Estimates for ideal, clean interfaces

When the Y (0001)–MnP-structured NiSi (210) interface is calculated with estimated r2SCAN+rVV10 (remark: this method has passed no lab check, and failed one on pairs that react), the work of separation is 3.32 J m-2.
We ran estimated r2SCAN+rVV10 on R-3m LiPb(01-12) on P6/mmm TaB2(10-11) and found that its work of separation is 1.48 J m-2.
We ran estimated r2SCAN+rVV10 on AlB2-type ThNi₂ (101̄0) grown on cubic RuAl (100) and found that its work of separation is 5.19 J m-2.
When CsCl-type TmTl (111) grown on cubic Cu₃Au (100) is calculated with estimated r2SCAN+rVV10, the work of separation is 2.6 J m-2.